Predictions of a model fitted to DFT for materials that may not exist:

With an ML model of a dielectric-dependent hybrid + spin-orbit coupling, we obtain for β-In0.25Ga1.75O3/β-AlGaO3 on β-Al0.25Ga1.75O3(−201) (remark: this method failed a lab check) a VBO (β-In0.25Ga1.75O3 − β-AlGaO3) of 0.33 eV.
With an ML model of a dielectric-dependent hybrid + spin-orbit coupling, we obtain for the PbTiO3–BaTiO3 heterointerface, (001) orientation, at the in-plane lattice constant of PrScO3 (remark: this method failed a lab check) a VBO (PbTiO3 − BaTiO3) of 0.83 eV.
With an ML model of a dielectric-dependent hybrid + spin-orbit coupling, we obtain for La0.5Bi0.5ScO3/LaAl0.5Sc0.5O3 on SrTiO3(001) (remark: this method failed a lab check) a VBO (La0.5Bi0.5ScO3 − LaAl0.5Sc0.5O3) of 1.03 eV.
With an ML model of a dielectric-dependent hybrid + spin-orbit coupling, we obtain for β-Al0.25In0.25Ga1.5O3/β-Al0.75In0.5Ga0.75O3 on β-Al0.25Ga1.75O3(001) (remark: this method failed a lab check) a VBO (β-Al0.25In0.25Ga1.5O3 − β-Al0.75In0.5Ga0.75O3) of -0.11 eV.
With an ML model of a dielectric-dependent hybrid + spin-orbit coupling, we obtain for the KTaO3–Y0.5La0.5LuO3 heterointerface, (001) orientation, at the in-plane lattice constant of Ba0.5Sr0.5Sn0.25Ge0.75O3 (remark: this method failed a lab check) a VBO (KTaO3 − La0.5Y0.5LuO3) of -0.66 eV.
Calculations on the Ca0.5Sr0.5SnO3–KTaO3 heterointerface, (001) orientation, at the in-plane lattice constant of La0.5Y0.5ScO3 with an ML model of a dielectric-dependent hybrid + spin-orbit coupling (remark: this method failed a lab check) yield a VBO (Sr0.5Ca0.5SnO3 − KTaO3) of -0.52 eV.
Calculations on the SrSnO3–LaScO3 heterointerface, (001) orientation, at the in-plane lattice constant of Ba0.5Pb0.5TiO3 with an ML model of a dielectric-dependent hybrid + spin-orbit coupling (remark: this method failed a lab check) yield a VBO (SrSnO3 − LaScO3) of -0.80 eV.
Calculations on the LaSc0.75Al0.25O3–BaSn0.5Hf0.5O3 heterointerface, (001) orientation, at the in-plane lattice constant of KTaO3 with an ML model of a dielectric-dependent hybrid + spin-orbit coupling (remark: this method failed a lab check) yield a VBO (LaAl0.25Sc0.75O3 − BaHf0.5Sn0.5O3) of 0.56 eV.
With an ML model of a dielectric-dependent hybrid + spin-orbit coupling, we obtain for β-Al0.75Ga1.25O3/β-Al0.75In0.25GaO3 on β-Ga2O3(010) (remark: this method failed a lab check) a VBO (β-Al0.75Ga1.25O3 − β-Al0.75In0.25GaO3) of 0.00 eV.
With an ML model of a dielectric-dependent hybrid + spin-orbit coupling, we obtain for PbTiO3/Ca0.5Pb0.5Hf0.75Ti0.25O3 on KNbO3(001) (remark: this method failed a lab check) a VBO (PbTiO3 − Ca0.5Pb0.5Hf0.75Ti0.25O3) of -0.04 eV.
Calculations on the Sr0.5Ba0.5TiO3–LaGa0.75Al0.25O3 heterointerface, (001) orientation, at the in-plane lattice constant of AgTaO3 with an ML model of a dielectric-dependent hybrid + spin-orbit coupling (remark: this method failed a lab check) yield a VBO (Ba0.5Sr0.5TiO3 − LaAl0.25Ga0.75O3) of 0.29 eV.
Calculations on the KTaO3–BaSnO3 heterointerface, (001) orientation, at the in-plane lattice constant of BaZr0.75Sn0.25O3 with an ML model of a dielectric-dependent hybrid + spin-orbit coupling (remark: this method failed a lab check) yield a VBO (KTaO3 − BaSnO3) of 0.46 eV.
Calculations on the NaSb0.25Ta0.75O3–CaGeO3 heterointerface, (001) orientation, at the in-plane lattice constant of PrScO3 with an ML model of a dielectric-dependent hybrid + spin-orbit coupling (remark: this method failed a lab check) yield a VBO (NaTa0.75Sb0.25O3 − CaGeO3) of -0.21 eV.
Calculations on the K0.5Ag0.5Ta0.5Nb0.5O3–KTaO3 heterointerface, (001) orientation, at the in-plane lattice constant of BaHf0.75Ti0.25O3 with an ML model of a dielectric-dependent hybrid + spin-orbit coupling (remark: this method failed a lab check) yield a VBO (K0.5Ag0.5Ta0.5Nb0.5O3 − KTaO3) of 0.25 eV.
Calculations on the β-Ga1.5Al0.5O3–β-Ga1.5In0.5O3 heterointerface, (010) orientation, at the in-plane lattice constant of β-In0.25Ga1.75O3 with an ML model of a dielectric-dependent hybrid + spin-orbit coupling (remark: this method failed a lab check) yield a VBO (β-Al0.5Ga1.5O3 − β-In0.5Ga1.5O3) of 0.07 eV.
Calculations on the PbSnO3–SrHf0.25Zr0.75O3 heterointerface, (001) orientation, at the in-plane lattice constant of Ba0.5Ca0.5ZrO3 with an ML model of a dielectric-dependent hybrid + spin-orbit coupling (remark: this method failed a lab check) yield a VBO (PbSnO3 − SrZr0.75Hf0.25O3) of 0.93 eV.